Estimates, from a fitted model

# ML-estimated Debye temperature [K]; ML-estimated Young's modulus [GPa]; ML-estimated thermal conductivity k [W/(cm K)]
RhFe8Y2 = 347 140 0.140
BiPdSc = 252 110 0.0482
La4NdO5 = 337 150 0.253
Zr0.04Ta0.96 = 261 180 0.388
Ag4Cr4MnO16 = 261 43 0.0123
Pt5RbSe8 = 169 48 0.0212
GaTe2Pt3 = 172 76 0.106
BaCrAs2Ir = 252 100 0.061
Si2Pd = 353 130 0.295
Mn1.88Fe0.12AlB2 = 644 250 0.138
BiAgCa2Se4 = 219 58 0.0066
Fe2.14Ru0.01Ni5B2 = 447 230 0.160
AlPd2Ho = 236 100 0.297
Al0.9Mg0.03Zn0.049Mn0.021 = 447 110 0.351
LaSn2Pd2 = 220 80 0.187
CuMnGe = 330 120 0.105
Pt2Hf = 243 190 0.160
CoCsAs = 162 32 0.0251
Li0.88Nb3O0.3Al3.7 = 478 210 0.131
Mn3Ge2Te6 = 156 36 0.0160
AuRe2RbO6 = 287 150 0.0345
Ru2Ni15S15 = 384 140 0.066
NaMgP = 432 63 0.0454
ZrCa2O4 = 563 180 0.0423
PrSbSe = 241 90 0.085
Ni0.45Ru0.55Si (P213, cubic) = 499 250 0.0488
SrGa0.16Al0.84Ge = 272 80 0.106
CuFeSr2N2 = 352 110 0.0345
V3Ce2P5 = 401 170 0.0457
As3NiP = 326 140 0.115
PrSb2Pt = 219 100 0.086
SrIr2Si2 = 329 210 0.315